Values estimated by a neural network:

[ML-r²SCAN] CdSeO4·H2O (P2_1/c, #14): ε(0) = 7.0
[ML-r2SCAN with HSE06's shift] amorphous Ge67Al21Mg12 oxynitride with 50% N (remark: a learned potential made the glass; this method failed a lab check): estimated Eg (Tauc) = 3.51 eV
[ML-r²SCAN] Gd4H12Se3S9 (Pmc21): CBM effective mass = 13.5 m_e
[ML-GW (G₀W₀@r2SCAN)] Al3Si2As3 (Pmn2_1, #31): estimated bandgap energy = 1.91 eV